ML-r²SCAN predicts that Ti3Nb7AlFe7 in R-3m has a lightness (L*) of 81.6.
ML-r²SCAN gives LuPt in Pnma a lightness (L*) of 73.5.
ML-r²SCAN predicts that Sr2Mg5Zn5Rh4 in P3m1 has a lightness (L*) of 81.6.
ML-r²SCAN predicts that Ga2Os3Sn5 in Ibam has a lightness (L*) of 72.3.
ML-r²SCAN gives SrMgCu2Si2 in P-3m1 a lightness (L*) of 66.9.
ML-r²SCAN gives CaLa2Rh in P-42m a lightness (L*) of 75.3.
ML-r²SCAN predicts that La3GeGa2 in P-3m1 has a lightness (L*) of 80.6.
ML-r²SCAN gives Ag3Sn7 in Im-3m a lightness (L*) of 92.3.